Estimates for ideal, clean interfaces

Task: estimate the estimated r2SCAN+rVV10 result for zinc selenide (111)B deposited on actinium chloride (10$\bar{1}$0).
Answer: work of separation 0.24 J/m²

Q: What does estimated r2SCAN+rVV10 give for thallium(0001) on top of molybdenum monoboride (110) (remark: this method has passed no lab check, and failed one on pairs that react)?
A: The work of separation is 1.58 J/m².

Q: What does estimated r2SCAN+rVV10 give for Fe(110) on MoB2(01−12) (rhombohedral MoB2 structure) (remark: this method has passed no lab check, and failed one on pairs that react)?
A: The work of separation is 4.13 J/m².

Q: What does estimated r2SCAN+rVV10 give for SrPd$_2$(100) deposited on rhodium(100)?
A: The work of separation is 3.49 J/m².

Q: What does estimated r2SCAN+rVV10 give for potassium arsenide (0001) deposited on magnesium chloride (0001)?
A: The work of separation is 0.2 J/m².

Q: What does estimated r2SCAN+rVV10 give for hexagonal molybdenum ditelluride (0001) deposited on boron arsenide (111)A?
A: The work of separation is 0.3 J/m².

Task: estimate the estimated r2SCAN+rVV10 result for LaCuO$_3$(01$\bar{1}$2) deposited on LiZn(100).
Answer: work of separation 4.1 J/m²

Q: What does estimated r2SCAN+rVV10 give for ruthenium aluminide (110) on top of B-terminated aluminum diboride (0001) (remark: this method has passed no lab check, and failed one on pairs that react)?
A: The work of separation is 4.13 J/m².

Task: estimate the estimated r2SCAN+rVV10 result for cubic carbon(100) deposited on KLaO$_2$(10$\bar{1}$4).
Answer: work of separation 2.18 J/m²

Q: What does estimated r2SCAN+rVV10 give for P63/mmc Zn(0001) on I41/amd WB(112)?
A: The work of separation is 2.34 J/m².

Q: What does estimated r2SCAN+rVV10 give for dysprosium chloride (001) deposited on AgCu$_2$PS$_4$(010)?
A: The work of separation is 0.24 J/m².

Q: What does estimated r2SCAN+rVV10 give for zirconium disilicide (010) deposited on cesium peroxide (011) (remark: this method failed a lab check: work of separation)?
A: The work of separation is 0.51 J/m².

Task: estimate the estimated r2SCAN+rVV10 result for trivanadium silicide (111) deposited on hafnium monosilicide (001).
Answer: work of separation 3.92 J/m²

Task: estimate the estimated r2SCAN+rVV10 result for HfRu(110) deposited on cubic hafnium oxide (110) (remark: this method failed a lab check: work of separation).
Answer: work of separation 2.3 J/m²

Q: What does estimated r2SCAN+rVV10 give for Nb$_4$N$_5$(100) deposited on rubidium hexachlorostannate (111) (remark: this method failed a lab check: work of separation)?
A: The work of separation is 1.52 J/m².

Q: What does estimated r2SCAN+rVV10 give for HoHg(110) deposited on aluminum antimonide (110) (remark: this method failed a lab check: work of separation)?
A: The work of separation is 1.63 J/m².